These calculated values have been blurred a little, so none is exact.

For a complex of a boron substitutional on aluminum and a sulfur substitutional on nitrogen in AlN, approximate HSE06 gives the metastable trap depth Ec − Et (−/0) as 1.23 eV.
The approximate r2SCAN prediction for the E_seg,min of Ti with Pd in solid solution (600 K) is about -0.6 eV.
In approximate r2SCAN, the conduction band offset ΔEc (positive if lower in GaN) associated with the In0.25Ga0.75N/GaN(0001) interface is -0.58 eV.
For migration of the aluminum interstitial in InP (+1 charge state), the energy barrier for three-dimensional migration expected from approximate r2SCAN is about 1.20 eV.
Estimated shift in the Schottky barrier for electrons for the boron impurity occupying germanium site 3 in plane 4, surrounded by 1 Ge and 3 Si, at an amorphous Ti0.50(Si,Ge)0.50 contact on Si0.5Ge0.5 (sample 6) (approximate r2SCAN (VASP, relaxed)): about 0.58 eV.
Within approximate r2SCAN (Ansatz, unrelaxed), the shift in the Schottky barrier for electrons for B for Si in plane 4 (site 4, with 4 Si as neighbours) at a contact of amorphous Ti0.33Si0.67 on Si, sample 4 comes to 0.96 eV.
[approximate HSE06] The binding energy (positive = bound) for EF at the CBM for C on O's site next to Ti on Ga's site in beta-Ga2O3 (C2/m) is 0.7 eV.
Approximate r2SCAN upper-bound migration barrier for 3D percolation for vacancy-assisted diffusion of substitutional nitrogen on oxygen sites in θ-Al2O3 (C2/m, +1 charge state): about 3.4 eV.
The table lists the approximate HSE06 binding energy (positive = bound) for neutral pair from neutral constituents for Al on Si's site next to interstitial Cu in diamond cubic Si (Fd-3m) as 2.0 eV.
For the In0.6875Al0.3125As–InP heterointerface grown on InP(001), we find the approximate HSE06 + SOC conduction band offset ΔEc (positive if lower in In0.6875Al0.3125As) to be 0.19 eV.
In this work, the trap level Et − Ev (−/0) for a complex of a carbon substitutional on sulfur and a rhenium substitutional on molybdenum in molybdenite (MoS2) (P63/mmc) at the approximate r2SCAN level is 0.35 eV.
What does approximate r2SCAN+rVV10 with HSE06 band edges give for the valence band offset ΔEv (positive if lower in C) of RuS2(100) on top of cubic C(100)? -0.16 eV.
For a complex of a carbon substitutional on sulfur and a phosphorus substitutional on sulfur in 2H-MoS2 (P63/mmc) (remark: C_S–P_S(-2) has its parts in two layers; C_S–P_S(-3) has its parts in two layers; at or just beyond a band edge in HSE06), approximate r2SCAN gives the trap level Et − Ev (3−/2−) as 0.87 eV.
We consider a largely disordered Tl3Ti gate on amorphous HfO2, with 7 interfacial O atoms per nm² (remark: a learned potential made the glass), for which the approximate r2SCAN ideal work of separation with unrelaxed surfaces is about 2.34 J/m^2.
Density functional theory with approximate r2SCAN+rVV10 with HSE06 band edges puts the conduction band offset ΔEc (positive if lower in Mo0.75W0.25Se2) for HfSSe on Mo0.75W0.25Se2 at -1.02 eV.
According to approximate r2SCAN, the E_seg,min for Ag with Mn in solid solution (450 K) equals -0.08 eV.
Q: What is the approximate HSE06 + SOC energy change on segregation from the bulk for C_i in the film of the a-Ti0.50(Si,Ge)0.50/Si0.5Ge0.5 contact stack (site 3, neighbors Ti ×1 and Ge ×2, sample #4)? A: about -1.17 eV.
The approximate r2SCAN+rVV10 number for the work of separation without relaxation of the 1L h-BN/Re(10-10) interface is about 0.60 J/m^2.
